# Estimates from a network trained on simulations for materials that may not exist (not first-principles results)

Calculations on AsS2 (space group C2) (at 300 K) with ML-r2SCAN+rVV10 yield a phonon frequency at which cumulative κ_lat reaches 50% of the total of 37.7 cm-1.
Calculations on Rb2NaCrO4 (space group P21/m) (at 300 K) with ML-r2SCAN+U yield a phonon frequency at which cumulative κ_lat reaches 50% of the total of 39.0 cm-1.
Calculations on SrErCuS3 (space group Cmcm) (at 300 K) with ML-r2SCAN meta-GGA yield a phonon frequency at which cumulative κ_lat reaches 50% of the total of 50.5 cm-1.
Calculations on BaNd2ZnTe5 (space group I4/mcm) (at 300 K) with ML-r2SCAN meta-GGA yield a phonon frequency at which cumulative κ_lat reaches 50% of the total of 29.5 cm-1.
With ML-r2SCAN+U, we obtain for Cs2ZnSiO4 (space group Cmc21) (at 300 K) a phonon frequency at which cumulative κ_lat reaches 50% of the total of 35.9 cm-1.
With ML-r2SCAN+U, we obtain for Ag2Co3V2O8(OH)2 (space group I-4) (at 300 K) a phonon frequency at which cumulative κ_lat reaches 50% of the total of 40.8 cm-1.
With ML-r2SCAN+rVV10, we obtain for RbCsS (space group P21) (at 300 K) a phonon frequency at which cumulative κ_lat reaches 50% of the total of 23.4 cm-1.
Calculations on Bi17Sc6SbO36 (space group P1) (at 300 K) with ML-r2SCAN meta-GGA yield a phonon frequency at which cumulative κ_lat reaches 50% of the total of 27.7 cm-1.
Calculations on SrHg2CdSe4 (space group I-42m) (at 300 K) with ML-r2SCAN+rVV10 yield a phonon frequency at which cumulative κ_lat reaches 50% of the total of 31.3 cm-1.
Calculations on BiCrCl6 (space group R-3) (at 300 K) with ML-r2SCAN+U yield a phonon frequency at which cumulative κ_lat reaches 50% of the total of 28.6 cm-1.
Calculations on Ga2SeS2 (space group I41md) (at 300 K) with ML-r2SCAN+rVV10 yield a phonon frequency at which cumulative κ_lat reaches 50% of the total of 30.9 cm-1.
Calculations on PbFe2(TaO4)2(OH)2 (space group C2/m) (at 300 K) with ML-r2SCAN+U yield a phonon frequency at which cumulative κ_lat reaches 50% of the total of 52.8 cm-1.